# Learned estimates of DFT results for possibly hypothetical materials

Crystal, Space group, Method, Conduction-band density-of-states effective mass [mₑ]
monoclinic LiAgYCl5, C2/c, ML-r2SCAN+rVV10, 1.43
trigonal Pd2HfO6, P-31m, ML-r²SCAN, 2.9
tetragonal LiZn2BS4, I-42m, ML-r²SCAN, 0.43
orthorhombic InPb9I2O8F17, Imm2, ML-r2SCAN+rVV10, 2.7
monoclinic Bi3ScO6, C2/c, ML-r²SCAN, 0.99
orthorhombic AsCoSnO4, Imma, ML-r2SCAN+U, 0.64
triclinic C18H34N4O10W, P-1, ML-r2SCAN+rVV10, 13.4
monoclinic C6H6Br2Cl2LiN4, P2_1/c, ML-r2SCAN+rVV10, 7.7
trigonal CsTlHfF6, P312, ML-r²SCAN, 1.00
monoclinic SrTa2N4, Cc, ML-r²SCAN, 2.7
triclinic Mg2Mn9BeNi2O20, P-1, ML-r2SCAN+U, 1.83
monoclinic SrCsF5, C2/c, ML-r2SCAN+U, 17.7
orthorhombic Sr13In6P6Br2O36, Pnma, ML-r²SCAN, 0.46
monoclinic Rb2ZnBr4, P2_1/c, ML-r2SCAN+rVV10, 0.37
triclinic Zn7Be8NiS16, P1, ML-r²SCAN, 6.9
trigonal NaCuSi3S7, P3_1, ML-r²SCAN, 1.62
monoclinic Rb3La2C6N9, C2, ML-r²SCAN, 3.4
KLiBeH4, Pnma, ML-r²SCAN, 1.82
triclinic NiSb2F12, P-1, ML-r2SCAN+rVV10, 0.74
monoclinic Y2CrCd3SeS6, Cc, ML-r2SCAN+rVV10, 2.19
Rb3U2YSe6, C2/m, ML-r2SCAN+rVV10, 0.66
trigonal TiFeTeO6, P-31c, ML-r2SCAN+U, 2.56
trigonal CsAgZrCl6, P-31c, ML-r2SCAN+rVV10, 10.0
Na4BeU3N8, R-3m, ML-r²SCAN, 6.9
monoclinic NaGa3Si2N6, C2, ML-r²SCAN, 0.30
monoclinic Sc2OF4, C2/c, ML-r²SCAN, 14.0
monoclinic K2Ag4Te3, C2/m, ML-r²SCAN, 0.218
cubic Ac2GaBO6, Fm-3m, ML-r²SCAN, 0.41
C8H20P2O2S, C2/c, ML-r2SCAN+rVV10, 2.44
trigonal YCrTeO6, P-31c, ML-r2SCAN+U, 1.28
tetragonal GaRuSbO6, P4_2nm, ML-r²SCAN, 8.4
La2Hf2O7, Fd-3m, ML-r²SCAN, 4.2